Surrogate-model predictions

When tetragonal MnIr(110)/spinel MgSc2S4(100) is calculated with ML-predicted r2SCAN+rVV10 (remark: this method failed a lab check: work of separation), the work of separation is 1.85 J/m². We ran ML-predicted r2SCAN+rVV10 on Cu3Au-type HfIr3(111)/cubic SrCl2(111) (remark: this method failed a lab check: work of separation) and found that its work of separation is 0.73 J/m². We ran ML-predicted r2SCAN+rVV10 on Fddd RuAl2(101) on R-3c InF3(10-14) and found that its work of separation is 2.2 J/m². We ran ML-predicted r2SCAN+rVV10 on tetragonal Ca4As2O(001)/cubic Hg3S2Cl2(100) and found that its work of separation is 1.36 J/m².